## LiZn₁₃ (space group No. 226)
ML-DFT-r2SCAN results
B0: 83 GPa

## Sr₂YbReO₆ (space group No. 225)
ML-DFT-r2SCAN results
B0: 154 GPa

## TiV₃O₉ (space group No. 4)
ML-r2SCAN+U results
B0: 52 GPa

## CaAg₂S₂ (space group No. 164)
ML-DFT-r2SCAN results
B0: 66 GPa